Estimated by a model fitted to DFT

[ML-r2SCAN+rVV10] β-W (100) on a tetragonal YB4 (001) substrate: work per unit area to separate the interface into two free surfaces = 5.2 J/m2